Machine-learning estimates, not calculations

monoclinic ZrO2, complex of a Nb_Zr substitution and an extra, interstitial C atom by ML-predicted HSE06 (remark: shallow levels aren't counted) -> transition level above valence band (-2/-3) 4.96 eV
polar orthorhombic HfO2 (Pca21), F on O's site next to La on Hf's site by ML-predicted HSE06 -> binding energy (positive if they attract) (F_O(+1) + La_Hf(0) → F_O–La_Hf(+1)) 0.25 eV
Si-I, 1NN complex of one Mn atom in an interstitial position with Se substituting for Si by ML-HSE06 -> binding energy in the neutral charge state 1.05 eV
SiC, -1 state of Cl(Si) diffusing via V(Si), 4H by ML-r2SCAN -> long-range migration barrier 4.84 eV
α-Al2O3, -1 state of N interstitial by ML-predicted r2SCAN -> migration enthalpy 1.75 eV
wurtzite GaN, nearest-neighbour pair of a single Mn atom replacing Ga and a single Nb atom replacing Ga by estimated HSE06 (remark: shallow levels aren't counted) -> energy of the +2/+1 transition above the valence band top 0.71 eV
2H-WSe2 (P63/mmc), Mg_W-H_i complex by estimated HSE06 -> binding energy of the -1 complex 1.25 eV
Hf0.5Zr0.5O2 in hafnia's polar orthorhombic form, with Hf and Zr in alternate (001) planes, Mg_Zr substitutional defect immediately neighbouring Ag occupying one Zr site by surrogate HSE06 -> charge-conserving binding energy for Ag_Zr(-1) + Mg_Zr(-2) → Ag_Zr–Mg_Zr(-3) 0.41 eV